Compound; Symmetry; Theory; Result
SrZnNi2F8; P2/m; ML-r²SCAN+U; elastic stiffness constant C13 54 GPa
CsRbY2TeSeO2; P2_1/c; ML-r²SCAN+rVV10 shifted to the HSE06 gap; estimated blueshift of the absorption onset from the bandgap 0.474 eV
Ba2Cu2MgO2Se2; I4/mmm; ML-r²SCAN shifted to the HSE06 gap; long-wavelength birefringence 0.037
La2Pt3SiAl4; P-4m2; ML-DFT (r2SCAN); elastic stiffness constant C12 82 GPa